Q: What does ML-r²SCAN+rVV10 give for Bi4S5Se (C2/m)?
A: The bulk/shear modulus ratio is 1.75.

Q: What does ML-r²SCAN+rVV10 give for Cu1 In1 Se2 Te2 Zn2 (P-1, #2)?
A: The mass-specific isochoric heat capacity at 298 K is 0.265 J/g·K.

Task: estimate the ML-r2SCAN result for Cr2 In1 Nb3 (P63/mmc, #194).
Answer: position of the lowest plasmon resonance 17.9 eV

Task: estimate the ML-r2SCAN result for a neutral Se vacancy (V(Se)) in Sb1 Se2 (Cm, #8) (selenium chemical potential at its upper limit).
Answer: total magnetic moment change ΔM 0.00 μB

Q: What does ML-r²SCAN+U and HSE06 give for Br4 Co1 Li2 (Pnma, #62)?
A: The refractive index is 1.81.

Task: estimate the ML-r2SCAN result for As2 Ni2 Sr1 (I4/mmm, #139).
Answer: mass-specific isochoric heat capacity at 298 K 0.333 J/g·K

Q: What does ML-r²SCAN+rVV10 give for SrAg2As (P4mm)?
A: The lowest free-carrier plasma energy is 2.23 eV.

Q: What does ML-r²SCAN+U shifted to the HSE06 gap give for Cs15 Mo10 O24 Zn16 (P1, #1)?
A: The refractive index at a wavelength of 589 nm is 2.38.

Q: What does ML-r²SCAN+rVV10 give for Ba2 O7 Sr2 (Pmma, #51)?
A: The ρ is 5.29 g/cm3.

Task: estimate the ML-r²SCAN+rVV10 result for C1 Nb1 S2 Ta1 (P4332, #212).
Answer: −ε_1/ε_2 at 633 nm 0.03

Task: estimate the ML-r2SCAN result for Ga2 Sc3 (F-43m, #216).
Answer: transverse sound velocity 3.08 km/s

Task: estimate the ML-r²SCAN+U result for Co1 Fe2 O4 Pt1 (R-3m, #166).
Answer: saturation magnetic polarisation J_s 0.007 T